Within ML-r2SCAN+rVV10, Pm-3m RbAu (100) covered by Pnma NiSi (111), lattice match 2 (remark: this method failed a lab check) is found to have a work of separation of 1.70 J/m².
Within ML-r2SCAN+rVV10, Pnma YF$_{3}$ (010) covered by R-3m YOF (0001) (remark: this method failed a lab check) is found to have a work of separation of 0.89 J/m².
Within ML-r2SCAN+rVV10, C2/c Cu6Sn5(100) on P-3m1 Ba3MgNb2O9(11-20) (remark: this method failed a lab check) is found to have a work of separation of 0.87 J/m².
Within ML-r2SCAN+rVV10, Pnma SnTe (100) covered by I4/mmm ZrH$_{2}$ (101) (remark: this method failed a lab check) is found to have a work of separation of 0.82 J/m².
Within ML-r2SCAN+rVV10, I-42m Cu$_{2}$ZnSnS$_{4}$ (001) covered by I4$_{1}$/amd Mo$_{2}$N (001) (remark: this method failed a lab check) is found to have a work of separation of 1.97 J/m².
Fm-3m PtIn$_{2}$ (110) covered by R-3m SrZrN$_{2}$ (10-14) was studied in ML-r2SCAN+rVV10 (remark: this method failed a lab check), where its work of separation equals 1.13 J/m².
R-3m KErTe2(10-14) on Pnna BiTaO4(100), fit 2 was studied in ML-r2SCAN+rVV10 (remark: this method failed a lab check), where its work of separation equals 0.90 J/m².
Within ML-r2SCAN+rVV10, Cmcm ZrTe$_{5}$ (010) covered by Fm-3m ZrO$_{2}$ (111) (remark: this method failed a lab check) is found to have a work of separation of 0.29 J/m².
Within ML-r2SCAN+rVV10, I4/mmm HfH2(101) on Fm-3m BaS(100) (remark: this method failed a lab check) is found to have a work of separation of 0.71 J/m².
Within ML-r2SCAN+rVV10, R-3m Ba$_{3}$V$_{2}$O$_{8}$ (0001) covered by P4$_{2}$/mnm TiO$_{2}$ (100), lattice match 2 (remark: this method failed a lab check) is found to have a work of separation of 0.30 J/m².
Within ML-r2SCAN+rVV10, I-42d SiO$_{2}$ (101) covered by P6$_{3}$/mmc Sm (0001) (remark: this method failed a lab check) is found to have a work of separation of 2.99 J/m².
Within ML-r2SCAN+rVV10, Fm-3m Li$_{2}$Se (111) covered by Cmcm VB (010) (remark: this method failed a lab check) is found to have a work of separation of 1.06 J/m².